Rough figures, taken from calculations and perturbed at random.

The barrier height ΦBn for LaC2 on GaN(0001) (remark: this method failed its lab check), according to approximate r2SCAN with HSE06 band edges, is about 0.82 eV.
We report the approximate r2SCAN with HSE06 band edges barrier height ΦBn for Ir in contact with 6H-SiC(0001) (remark: this method failed its lab check) as 1.86 eV.
For the barrier height ΦBn of Sn(100) on TiO2(001) (brookite structure), approximate r2SCAN+rVV10 with HSE06 band edges yields 1.0 eV.
Within approximate r2SCAN+rVV10 with HSE06 band edges, the barrier height ΦBn for PbTiO₃(110) (Pm-3m) contacted by Co₂MnSi(110) (Fm-3m) (remark: this method failed a lab check: a barrier's change between two metals on one substrate) comes to 0.8 eV.
For Fm-3m PaN(111) on P-6m2 InSe(0001) (remark: this method failed a lab check: a barrier's change between two metals on one substrate), the barrier height ΦBn expected from approximate r2SCAN+rVV10 with HSE06 band edges is 0.75 eV.
Based on approximate r2SCAN with HSE06 band edges, the barrier height ΦBn for TaGe₂ in contact with 6H-SiC(0001) (remark: this method failed its lab check) is estimated at about 1.5 eV.
The short answer is that the approximate r2SCAN+rVV10 with HSE06 band edges barrier height ΦBn for SrCaSi(001) (Pnma) contacted by ScPt₃(111) (Pm-3m) (remark: this method failed a lab check: a barrier's change between two metals on one substrate) is -0.13 eV.
The barrier height ΦBn for CaSi in contact with Si(100), with F segregated at the interface (remark: this method failed its lab check), according to approximate r2SCAN with HSE06 band edges, is about 0.64 eV.
For Sb₂S₃(100) (Pnma) contacted by Cu(111) (Fm-3m) (remark: this method failed a lab check: a barrier's change between two metals on one substrate), the barrier height ΦBn at the approximate r2SCAN+rVV10 with HSE06 band edges level of theory is 0.4 eV.
Approximate r2SCAN+rVV10 with HSE06 band edges | monolayer WSSe (Se side down) on TaSe2 (remark: this method failed a lab check: a barrier's change between two contacts, against spectra) | barrier height ΦBn | about 1.61 eV
